A fitted model's guesses for known or invented materials (not first-principles results)

melt-quenched amorphous B$_{0.87}$Ge$_{0.13}$O$_{x}$N$_{y}$ (N/(N+O) = 0.49) by ML-r2SCAN (remark: a learned potential made the glass) -> static relative permittivity 5.0